Estimated by a model fitted to DFT

zinc-blende BN(110)/cubic CaO(100) interface; ML-r2SCAN+rVV10; work of separation W_sep 0.58 J/m²
face-centered cubic Al(111)/orthorhombic OsP₂(010) interface; ML-r2SCAN+rVV10 (remark: this method failed a lab check: work of separation); work of separation W_sep 2.4 J/m²
TiAl3-type NbGa₃(101)/cubic HfB₁₂(111) interface; ML-r2SCAN+rVV10; work of separation W_sep 4 J/m²
cementite-type Cr₃C(011)/fcc Cu(100) interface; ML-r2SCAN+rVV10; work of separation W_sep 3.82 J/m²
Cmc21 Ge2ON2(110) on P3121 GeO2(10-10); ML-r2SCAN+rVV10; work of separation W_sep 3.43 J/m²
MAX-phase Ti₂GaN(0001)/cubic KMgF₃(110) interface; ML-r2SCAN+rVV10 (remark: this method failed a lab check: work of separation); work of separation W_sep 1 J/m²
hexagonal NbB₂(101̄1)/body-centered cubic Na(100) interface; ML-r2SCAN+rVV10; work of separation W_sep 1.17 J/m²
MoO₂(1̄01) (tugarinovite type) with a Ga(010) overlayer; ML-r2SCAN+rVV10 (remark: this method has passed no lab check, and failed one on pairs that react); work of separation W_sep 1.23 J/m²
R-3m Sb2Te3(0001) on Pmn21 Cu2CdGeS4(010); ML-r2SCAN+rVV10; work of separation W_sep 0.29 J/m²
fluorite-type PtIn₂(110)/AlB2-type ThNi₂(101̄0) interface; ML-r2SCAN+rVV10; work of separation W_sep 2.87 J/m²
tetragonal CoPt(001)/cubic Cs₂PbCl₆(111) interface; ML-r2SCAN+rVV10 (remark: this method failed a lab check: work of separation); work of separation W_sep 1.95 J/m²
pyrite-type PdSb₂(111)/cubic MgPd(110) interface; ML-r2SCAN+rVV10; work of separation W_sep 2.03 J/m²
P213 FeSi(100) on Pnma PbCl2(001); ML-r2SCAN+rVV10; work of separation W_sep 0.79 J/m²
VC(110) (rock salt type) with a V(110) overlayer; ML-r2SCAN+rVV10 (remark: this method has passed no lab check, and failed one on pairs that react); work of separation W_sep 6.19 J/m²
K(110) on TaB(111) (CrB structure); ML-r2SCAN+rVV10 (remark: this method has passed no lab check, and failed one on pairs that react); work of separation W_sep 1.06 J/m²
P-6m2 TaN(10-11) on Pnma SrTa2O6(100); ML-r2SCAN+rVV10 (remark: this method failed a lab check: work of separation); work of separation W_sep 2.41 J/m²
tetragonal Pt₂Si(112)/cubic TmAu(110) interface; ML-r2SCAN+rVV10; work of separation W_sep 3.29 J/m²
hexagonal ScB₂(0001)/monoclinic Nb₆C₅(021) interface; ML-r2SCAN+rVV10; work of separation W_sep 4.25 J/m²
face-centered cubic Pt(100)/trigonal SiO₂(011̄1) interface; ML-r2SCAN+rVV10 (remark: this method failed a lab check: work of separation); work of separation W_sep 1.38 J/m²
CsCl-type HoMg(100)/hexagonal ZnO(101̄0) interface; ML-r2SCAN+rVV10 (remark: this method failed a lab check: work of separation); work of separation W_sep 3.04 J/m²
W5Si3-type V₅Si₃(110)/cubic LaCd(111) interface; ML-r2SCAN+rVV10; work of separation W_sep 2.67 J/m²
Co(0001) on KMgF3(110) (cubic perovskite structure); ML-r2SCAN+rVV10 (remark: this method failed a lab check: a work of adhesion's change between two substrates); work of separation W_sep 0.52 J/m²
tetragonal Hf₃Te₂(001)/rhombohedral RbSmO₂(0001) interface; ML-r2SCAN+rVV10 (remark: this method failed a lab check: work of separation); work of separation W_sep 0.18 J/m²
cubic SrTl(100)/MAX-phase V₂GaC(0001) interface; ML-r2SCAN+rVV10; work of separation W_sep 2.66 J/m²